Estimated by a model fitted to DFT

Task: estimate the surrogate r²SCAN+rVV10 result for ZrGe(110) on a GaAs(100) substrate (remark: this method failed a lab check: work of separation).
Answer: work of separation 1.61 J/m²

Q: What does surrogate r²SCAN+rVV10 give for Cu2GeTe3(010) on a tetragonal ZrO2(001) substrate (remark: this method failed a lab check: work of separation)?
A: The work of separation is 0.32 J/m².

Task: estimate the surrogate r²SCAN+rVV10 result for Cmce CoGe2(110) on Fm-3m SnF3(110) (remark: this method failed a lab check: work of separation).
Answer: work of separation 0.77 J/m²

Q: What does surrogate r²SCAN+rVV10 give for Ni(111) on top of TiO2-terminated SrTiO3(001) (remark: this method failed a lab check: a work of adhesion's change between two substrates)?
A: The work of separation is 1.55 J/m².

Q: What does surrogate r²SCAN+rVV10 give for Co2AlSi2(0001) on a hexagonal Co(10-11) substrate?
A: The work of separation is 3.87 J/m².

Task: estimate the surrogate r²SCAN+rVV10 result for Nb5Te4(110) on a TaRuSb(110) substrate (remark: this method failed a lab check: work of separation).
Answer: work of separation 1.5 J/m²

Task: estimate the surrogate r²SCAN+rVV10 result for ZrB2(10-11) on a SiO2(100) (I-42d) substrate (remark: this method failed a lab check: work of separation).
Answer: work of separation 2.38 J/m²

Task: estimate the surrogate r²SCAN+rVV10 result for Rh(111) on top of NbC(001) (remark: this method has passed no lab check, and failed one on pairs that react).
Answer: work of separation 3.64 J/m²

Task: estimate the surrogate r²SCAN+rVV10 result for Cd(0001) on an Os(10-11) substrate.
Answer: work of separation 2.98 J/m²

Task: estimate the surrogate r²SCAN+rVV10 result for NbIr3(100) on a Ta2Si(101) substrate.
Answer: work of separation 5.42 J/m²

Task: estimate the surrogate r²SCAN+rVV10 result for Hf5Ge3(0001) on a GaAs(111)A substrate (remark: this method failed a lab check: work of separation).
Answer: work of separation 2.7 J/m²

Task: estimate the surrogate r²SCAN+rVV10 result for F-43m HoNiSb(110) on F-43m CuI(110).
Answer: work of separation 1.38 J/m²

Task: estimate the surrogate r²SCAN+rVV10 result for LaPt2(111) on a trigonal SiO2(10-10) substrate (remark: this method failed a lab check: work of separation).
Answer: work of separation 3.37 J/m²

Task: estimate the surrogate r²SCAN+rVV10 result for HfSi2(010) on a Pd(100) substrate.
Answer: work of separation 4.71 J/m²

Task: estimate the surrogate r²SCAN+rVV10 result for Li(111) on a LaCd(111) substrate.
Answer: work of separation 1.46 J/m²

Q: What does surrogate r²SCAN+rVV10 give for Sr3SnO(100) on a TbAs(100) substrate?
A: The work of separation is 1.2 J/m².

Q: What does surrogate r²SCAN+rVV10 give for Li(110) on an YbIn(111) substrate?
A: The work of separation is 1.66 J/m².

Q: What does surrogate r²SCAN+rVV10 give for Pm-3m PrHg(110) on Fd-3m YRh2(100)?
A: The work of separation is 2.9 J/m².

Q: What does surrogate r²SCAN+rVV10 give for Ge(111) on a SrMg2Sb2(0001) substrate?
A: The work of separation is 1.07 J/m².

Task: estimate the surrogate r²SCAN+rVV10 result for Nb2B3(111) on a Sb(0001) substrate.
Answer: work of separation 1.56 J/m²

Task: estimate the surrogate r²SCAN+rVV10 result for SrMg(100) on an ErMg(100) substrate.
Answer: work of separation 1.66 J/m²

Task: estimate the surrogate r²SCAN+rVV10 result for Pm-3m ScRh3(111) on R-3m Bi2Se3(0001) (remark: this method failed a lab check: work of separation).
Answer: work of separation 1.6 J/m²

Q: What does surrogate r²SCAN+rVV10 give for Ni3S2(01-12) on a ZnSnAs2(110) substrate (remark: this method failed a lab check: work of separation)?
A: The work of separation is 1.27 J/m².

Q: What does surrogate r²SCAN+rVV10 give for BiFeO3(11-20) on an AlGaAs2(100) [zincblende (110)] substrate?
A: The work of separation is 1.89 J/m².

Task: estimate the surrogate r²SCAN+rVV10 result for V5Si3(110) on a Sc2Te3(001) substrate (remark: this method failed a lab check: work of separation).
Answer: work of separation 1.76 J/m²

Task: estimate the surrogate r²SCAN+rVV10 result for monoclinic MoO2(010) on a hexagonal Co(10-10) substrate.
Answer: work of separation 2.05 J/m²

Q: What does surrogate r²SCAN+rVV10 give for NiBr2(0001) on a RbLuS2(10-14) substrate?
A: The work of separation is 0.29 J/m².

Task: estimate the surrogate r²SCAN+rVV10 result for Pd2B(110) on an AlB2-type YSi2(11-20) substrate.
Answer: work of separation 2.45 J/m²

Q: What does surrogate r²SCAN+rVV10 give for Fm-3m TiC(100) on Fm-3m Ca(111)?
A: The work of separation is 1.78 J/m².

Q: What does surrogate r²SCAN+rVV10 give for ZrRu(100) on a Ru5Si3(100) substrate?
A: The work of separation is 5.19 J/m².

Task: estimate the surrogate r²SCAN+rVV10 result for Re(0001) on top of baddeleyite-structured HfO2(111) (remark: this method failed a lab check: a work of adhesion's change between two substrates).
Answer: work of separation 1.51 J/m²

Task: estimate the surrogate r²SCAN+rVV10 result for Be(10-11) on a KCuO2(010) substrate (remark: this method failed a lab check: work of separation).
Answer: work of separation 0.33 J/m²